Estimated by a model fitted to DFT

crystal  symmetry  case  theory  remark  result
β-Ga2O3  -  Se_O-N_i pair  ML-predicted HSE06  -  E_B (neutral) -0.17 eV
alpha-Al2O3  R-3c  nearest-neighbour pair of the N-on-O substitution and substitutional Te on the O site  ML-predicted HSE06  shallow levels aren't counted  location of ε(+1/0) above the valence band edge 2.97 eV